# Estimates from a network trained on simulations for materials that may not exist

PdSc electrode on amorphous ZrO2 by ML-DFT-r2SCAN (remark: a learned potential made the glass; this method failed a lab check) -> effective work function 3.63 eV
Rh3Co electrode on amorphous HfO2 by ML-DFT-r2SCAN (remark: a learned potential made the glass; this method failed a lab check) -> effective work function 4.67 eV